Surrogate-model predictions

wurtzite BeO, fluorine replacing an oxygen atom next to a nickel interstitial by ML-HSE06 => binding energy of the -3 complex 1.51 eV